Within ML-r²SCAN, the (10-11) facet of hexagonal YGa3 in P6_3/mmc is found to have a work function of 4.18 eV. The (101) facet of monoclinic Te2Ge in C2/m was studied in ML-r²SCAN, where its work function equals 4.95 eV. Within ML-r²SCAN, the (10-11) facet of hexagonal VBe2 in P6_3/mmc is found to have a work function of 4.42 eV. The (01-1) facet of triclinic Mo13Re2 in P-1 was studied in ML-r²SCAN, where its work function equals 4.39 eV. The (102) surface of CaPt4Si3 in P4/mmm was studied in ML-r²SCAN, where its work function equals 4.28 eV. Within ML-PBEsol, the (221) facet of cubic Ta6GaP in Pm-3 is found to have a work function of 3.97 eV. Within ML-LDA, the (120) facet of monoclinic Ir3Sn2Te in P2_1/c is found to have a work function of 4.80 eV. The (101) facet of tetragonal Ca5PdIn4 in P4/mmm was studied in ML-PBEsol, where its work function equals 3.13 eV. The (101) facet of tetragonal Ti5Fe2AlC5 in P4/mmm was studied in ML-r²SCAN, where its work function equals 3.93 eV. The (10-12) surface of Ta3C in P63/mmc was studied in ML-r²SCAN, where its work function equals 3.99 eV. Within ML-r²SCAN, the (111) facet of cubic Ni3RhSi6 in Ia-3 is found to have a work function of 4.75 eV. Within ML-r²SCAN, the (11-21) facet of trigonal LaNi2Bi2 in P-3m1 is found to have a work function of 3.80 eV.